compound; theory; remark; refractive index at a wavelength of 633 nm
amorphous silicon tungsten hafnium oxynitride (Si0.49W0.4Hf0.11O1.302N0.732); ML-r2SCAN with HSE06's shift; "a learned potential made the glass; this method failed a lab check"; 2.054
amorphous Si0.59B0.16In0.15Zr0.1O1.85; ML-r2SCAN with HSE06's shift; "a learned potential made the glass; this method failed a lab check"; 1.607
amorphous Zn0.37Ge0.35Mg0.28O1.35; ML-r2SCAN with HSE06's shift; "a learned potential made the glass; this method failed a lab check"; 1.824
amorphous Mg0.93Si0.07Ox; ML-r2SCAN with HSE06's shift; "a learned potential made the glass; this method failed a lab check"; 1.692
amorphous Ba0.41Si0.3Zr0.29O1.59; ML-r2SCAN with HSE06's shift; "a learned potential made the glass; this method failed a lab check"; 1.814
amorphous Nb0.53Ti0.47O2.27; ML-r2SCAN with HSE06's shift; "a learned potential made the glass; this method failed a lab check"; 2.295
amorphous GeSiSnOx (Ge:Si:Sn = 54:26:20); ML-r2SCAN with HSE06's shift; "a learned potential made the glass; this method failed a lab check"; 1.674
amorphous Ta0.6Y0.21Al0.19O2.1; ML-r2SCAN with HSE06's shift; "a learned potential made the glass; this method failed a lab check"; 2.013
amorphous Zn0.46Ga0.27Zr0.27O1.41; ML-r2SCAN with HSE06's shift; "a learned potential made the glass; this method failed a lab check"; 2.011
amorphous Sb54Ga26Al20 oxide; ML-r2SCAN with HSE06's shift; "a learned potential made the glass; this method failed a lab check"; 1.955
amorphous Ge0.65Zr0.24Ti0.07Zn0.04O1.96; ML-r2SCAN with HSE06's shift; "a learned potential made the glass; this method failed a lab check"; 1.841
amorphous silicon boron magnesium oxynitride (Si0.66B0.26Mg0.08O0.716N0.716); ML-r2SCAN with HSE06's shift; "a learned potential made the glass; this method failed a lab check"; 1.741
amorphous Zr46Y21Nb19Mg14 oxide; ML-r2SCAN with HSE06's shift; "a learned potential made the glass; this method failed a lab check"; 2.121
amorphous Zn53W34Sb13 oxide; ML-r2SCAN with HSE06's shift; "a learned potential made the glass; this method failed a lab check"; 1.968
amorphous Te46Al46Ti8 oxide; ML-r2SCAN with HSE06's shift; "a learned potential made the glass; this method failed a lab check"; 1.953
amorphous silicon aluminum boron oxynitride (Si0.75Al0.19B0.06O0.75N0.75); ML-r2SCAN with HSE06's shift; "a learned potential made the glass; this method failed a lab check"; 1.783
amorphous ZnMgOx (Zn:Mg = 80:20); ML-r2SCAN with HSE06's shift; "a learned potential made the glass; this method failed a lab check"; 1.996
amorphous B0.48In0.28Ca0.24O1.38; ML-r2SCAN with HSE06's shift; "a learned potential made the glass; this method failed a lab check"; 1.753
amorphous ZrSiHfOx (Zr:Si:Hf = 79:17:4); ML-r2SCAN with HSE06's shift; "a learned potential made the glass; this method failed a lab check"; 2.084
amorphous In0.43Sn0.42Ge0.15O1.78; ML-r2SCAN with HSE06's shift; "a learned potential made the glass; this method failed a lab check"; 2.056
amorphous Al50Si34Mg16 oxide; ML-r2SCAN with HSE06's shift; "a learned potential made the glass; this method failed a lab check"; 1.598
amorphous Si0.73B0.13Al0.11Ti0.03O1.88; ML-r2SCAN with HSE06's shift; "a learned potential made the glass; this method failed a lab check"; 1.490
amorphous Si0.54Lu0.46O1.77; ML-r2SCAN with HSE06's shift; "a learned potential made the glass; this method failed a lab check"; 1.719
amorphous La0.87Ti0.07Hf0.06Ox; ML-r2SCAN with HSE06's shift; "a learned potential made the glass; this method failed a lab check"; 2.090